Estimated by a model fitted to DFT

Formula; Method; Remark; Result
α-W(111)/LaZn(110) interface; estimated r2SCAN+rVV10; -; work per unit area to separate the interface into two free surfaces 3.4 J/m^2
P6322 Ni3N(10-11) on P-3m1 Co2AlSi2(01-11); estimated r2SCAN+rVV10; -; work per unit area to separate the interface into two free surfaces 4.1 J/m^2
NbIr(100)/Mo2C(111) interface; estimated r2SCAN+rVV10; -; work per unit area to separate the interface into two free surfaces 5.1 J/m^2
Pt(111)/Si2N2O(010); estimated r2SCAN+rVV10; this method failed its lab check; reversible work per unit area to separate the interface into two free surfaces 2.2 J/m^2
Pt2Si(100)/CuGaO2(01-12) interface; estimated r2SCAN+rVV10; this method failed a lab check: work of separation; work per unit area to separate the interface into two free surfaces 1.2 J/m^2
P21/m TaSe3(001) on F-43m BeTe(110); estimated r2SCAN+rVV10; this method failed a lab check: work of separation; work per unit area to separate the interface into two free surfaces 0.3 J/m^2
Mo5Ge3(110)/Au(110) interface; estimated r2SCAN+rVV10; -; work per unit area to separate the interface into two free surfaces 3.1 J/m^2
ScAl3(111)/Bi(0001) interface; estimated r2SCAN+rVV10; -; work per unit area to separate the interface into two free surfaces 0.8 J/m^2